Estimates for ideal, clean interfaces

K(110) on Ca-ended CaSnO3(010) (orthorhombic perovskite structure) by ML-predicted r2SCAN+rVV10 (remark: this method failed a lab check: a work of adhesion's change between two substrates) → work of separation 0.5 J/m²
Cu(111)/TbAs(100) junction by ML-predicted r2SCAN+rVV10 → work of separation 1.84 J/m²
SrF2(111)/Rb2SnCl6(111) junction by ML-predicted r2SCAN+rVV10 → work of separation 0.32 J/m²
TmIn3(100)/BaO(100) junction by ML-predicted r2SCAN+rVV10 (remark: this method failed a lab check: work of separation) → work of separation 0.84 J/m²
InGaO3(0001)/Au2O3(100) junction by ML-predicted r2SCAN+rVV10 → work of separation 1.18 J/m²
RbAu(100)/orthorhombic perovskite BaTiO3(100) junction by ML-predicted r2SCAN+rVV10 → work of separation 0.69 J/m²
GdSb(100)/cubic TaN(100) junction by ML-predicted r2SCAN+rVV10 → work of separation 1.9 J/m²
Fd-3m ZrMo2(110) on Fm-3m Mg2Ge(110) by ML-predicted r2SCAN+rVV10 (remark: this method failed a lab check: work of separation) → work of separation 2.78 J/m²
MoGe2(101)/Ni2Si(100) junction by ML-predicted r2SCAN+rVV10 → work of separation 3.45 J/m²
Pbcn Mo2C(010) on I-4 Ti3Ge(110) by ML-predicted r2SCAN+rVV10 → work of separation 5.31 J/m²
PtSn(10-10)/Ba3SnO(100) junction by ML-predicted r2SCAN+rVV10 → work of separation 1.77 J/m²
P4/mmm MnAl(001) on P-3m1 SrMg2Bi2(10-11) by ML-predicted r2SCAN+rVV10 (remark: this method failed a lab check: work of separation) → work of separation 1.13 J/m²
I4/mcm Ni2B(101) on I-42d CuGaS2(101) by ML-predicted r2SCAN+rVV10 (remark: this method failed a lab check: work of separation) → work of separation 1.66 J/m²
AgYTe2(100)/MgTe(10-10) junction by ML-predicted r2SCAN+rVV10 → work of separation 0.5 J/m²
CdZnTe2(001) [zincblende (100)]/CaS(100) junction by ML-predicted r2SCAN+rVV10 → work of separation 0.47 J/m²
AgMg(110) on YPO4(100) (zircon structure) by ML-predicted r2SCAN+rVV10 (remark: this method failed a lab check: a work of adhesion's change between two substrates) → work of separation 0.71 J/m²
monoclinic MoO2(10-1)/PbO(100) junction by ML-predicted r2SCAN+rVV10 (remark: this method failed a lab check: work of separation) → work of separation 0.54 J/m²
P63/mmc Os(0001) on I4/mmm KAgO(101) by ML-predicted r2SCAN+rVV10 (remark: this method failed a lab check: work of separation) → work of separation 1.62 J/m²
Li(110)/TmMg(110) junction by ML-predicted r2SCAN+rVV10 → work of separation 1.44 J/m²
TiRe(100)/LaOBr(001) junction by ML-predicted r2SCAN+rVV10 (remark: this method failed a lab check: work of separation) → work of separation 0.55 J/m²
Nb3S4(11-20)/CrO2(110) junction by ML-predicted r2SCAN+rVV10 → work of separation 0.9 J/m²
Ba2MgWO6(110)/LaTaO4(100) junction by ML-predicted r2SCAN+rVV10 → work of separation 1.17 J/m²
Imm2 Cu2GeTe3(121) on P4/mmm TiAl(101) by ML-predicted r2SCAN+rVV10 → work of separation 2 J/m²
Ti3AlN(111)/Cr2AlC(0001) junction by ML-predicted r2SCAN+rVV10 → work of separation 5.63 J/m²